According to ML-r2SCAN+rVV10, a film of CoAl(110) on quartz-type SiO2(0001) (remark: this method failed a lab check) has a work of separation W_sep of 0.2 J m-2.
According to ML-r²SCAN, Sr4TiSe2S (Imma, No. 74) has a Drude plasma energy ħΩ_p of 1.1 eV.
At the ML-r2SCAN with hybrid band edges level, amorphous Zr0.9Er0.1O1.95 on GaN (remark: a learned potential made the glass; this method failed a lab check; 4f levels left out) shows a CBO (insulator − the semiconductor) of 1.3 eV.
At the ML-r²SCAN level, Fe2SnP15 (C222_1, No. 20) shows a r2SCAN electronic dielectric constant of 18.